Ba3In2Ga2 (space group C2/m) by ML-DFT-r2SCAN → rigidity modulus 15 GPa